Estimated by a model fitted to DFT

estimated HSE gives a defect pair of a niobium-for-gallium substitution and a zirconium-for-gallium substitution in β-gallia in C2/m a binding energy (positive if they attract) (Nb_Ga(+2) + Zr_Ga(+1) → Nb_Ga–Zr_Ga(+3)) of -0.58 eV.
surrogate HSE predicts that a defect pair of an indium-for-carbon substitution and a silicon antisite on the carbon site in 4H-carborundum has a binding energy (positive if they attract) (In_C(+2) + Si_C(0) → In_C–Si_C(+2)) of 0.79 eV.
ML-estimated HSE gives a defect pair of a phosphorus-for-oxygen substitution and a missing oxygen atom in cubic yttrium(III) oxide in Ia3̄ a binding energy (positive if they attract) (P_O(-1) + v_O(0) → P_O–v_O(-1)) of 0.37 eV.
ML-predicted HSE gives P on Si's site next to interstitial H in alpha-quartz SiO2 in P3221 (remark: shallow levels aren't counted) a transition level above valence band (0/-2) of 7.21 eV.
surrogate HSE predicts that Al on In's site next to interstitial Li in bixbyite In2O3 in Ia-3 has a binding energy (positive if they attract) (between neutral defects) of 0.2 eV.
estimated HSE gives a defect pair of a missing phosphorus atom and a lithium interstitial in zinc-blende indium(III) phosphide a binding energy (positive if they attract) (v_P(-1) + Li_i(+1) → v_P–Li_i(0)) of 0.66 eV.
surrogate HSE predicts that a defect pair of a tin-for-hafnium substitution and a tungsten-for-hafnium substitution in hafnium dioxide (HfO₂) in Pca2₁ has a binding energy (positive if they attract) (Sn_Hf(0) + W_Hf(+2) → Sn_Hf–W_Hf(+2)) of 0.25 eV.
ML-HSE gives a defect pair of a silver-for-aluminum substitution and a lanthanum-for-aluminum substitution in w-aluminium nitride (remark: shallow levels aren't counted) a transition level above valence band (+1/0) of 0.6 eV.
ML-estimated HSE gives C on Zr's site next to Na on Zr's site in HfZrO4 in Pc (an ordered alloy) (remark: shallow levels aren't counted) a transition level below conduction band (0/-1) of 4.56 eV.
ML-estimated HSE predicts that a defect pair of a lithium-for-gallium substitution and a fluorine interstitial in CuAu-type In₀.₅Ga₀.₅As (ordered arrangement of the alloy atoms) (remark: shallow levels aren't counted) has a transition level above valence band (+1/0) of 0.03 eV.
surrogate HSE gives a defect pair of a lithium-for-molybdenum substitution and a tellurium-for-sulfur substitution in 2H-molybdenum(IV) sulfide (remark: shallow levels aren't counted) a transition level above valence band (0/-1) of 0.34 eV.
ML-predicted HSE gives a defect pair of a beryllium-for-boron substitution and a copper-for-boron substitution in boron nitride (BN) in F4̄3m a binding energy (positive if they attract) (Be_B(-1) + Cu_B(-2) → Be_B–Cu_B(-3)) of -1.63 eV.
ML-predicted HSE predicts that a defect pair of a phosphorus-for-zinc substitution and a zirconium-for-zinc substitution in cubic zinc(II) sulfide has a binding energy (positive if they attract) (P_Zn(+1) + Zr_Zn(0) → P_Zn–Zr_Zn(+1)) of 1.13 eV.
ML-predicted HSE predicts that Hf on Zr's site next to Li on Zr's site in monoclinic ZrO2 in P21/c has a binding energy (positive if they attract) (Hf_Zr(0) + Li_Zr(0) → Hf_Zr–Li_Zr(0)) of 0.03 eV.
estimated HSE gives Sn on Ga's site next to Ti on Ga's site in wurtzite GaN in P63mc a binding energy (positive if they attract) (Sn_Ga(+1) + Ti_Ga(+1) → Sn_Ga–Ti_Ga(+2)) of -0.42 eV.
ML-estimated HSE predicts that Cl on O's site next to interstitial F in anatase TiO2 in I41/amd has a binding energy (positive if they attract) (Cl_O(+7) + F_i(-1) → Cl_O–F_i(+6)) of 1.35 eV.